Surrogate-model predictions

Compound & Space group & Case & Functional & Remark & Result \\
\hline
theta-Al2O3 & - & Sn-on-Al substitution in the first coordination shell of one Be atom in place of a host Al atom & ML-predicted HSE06 & shallow levels aren't counted & transition level above valence band (+1/0) 0.52 eV \\
zinc-blende BAs & - & complex of substitutional hafnium on the boron sublattice and an extra, interstitial carbon atom & ML-HSE06 & shallow levels aren't counted & E(+1/0) − E_VBM 1.8 eV \\
monoclinic HfO2 & - & Al on Hf's site next to interstitial Cr & estimated HSE06 & shallow levels aren't counted & transition level above valence band (+2/+1) 2.52 eV \\
alpha-quartz SiO2 & P3221 & Ca on Si's site next to Cd on Si's site & ML-estimated HSE06 & shallow levels aren't counted & transition level above valence band (0/-1) 2.57 eV \\